Within ML-r²SCAN with HSE06 band edges, Ta_{Zn} in zinc tantalum oxide Zn₄Ta₂O₉ (space group P2₁) (remark: further charges may be stable) is found to have a (0/+1) defect level below the bottom of the conduction band of 0.47 eV.